Surrogate-model predictions for possibly hypothetical materials (not simulated directly).

FeSnP2O8 (C2221) by ML-HSE06 hybrid DFT -> predicted VBM–CBM gap 2.14 eV
Al2ScYO6 (P2/m), temperature: 300 by ML-r2SCAN meta-GGA -> direction-averaged phonon thermal conductivity of the isotopically pure crystal at 300 K from the Boltzmann transport equation with r2SCAN 9.1 W m⁻¹ K⁻¹